# Values estimated by a neural network (not first-principles results)

Within ML-r2SCAN+rVV10, a VN(100) contact to ML BiOCl is found to have an unrelaxed W_sep of 0.42 J/m². Within ML-r2SCAN+rVV10, a film of cubic LaRu₂(100) on cubic Sr₃SnO(100) (remark: this method failed a lab check) is found to have a W_sep of 2.05 J/m². Within ML-r²SCAN, Cs3YBr6 (I4/mmm) is found to have a valence-band hole effective mass of 3.20 mₑ. Within ML-r²SCAN, the (310) face of Hf₂TcB₂ (P4/mbm) is found to have a surface energy per unit area of 3.25 J/m².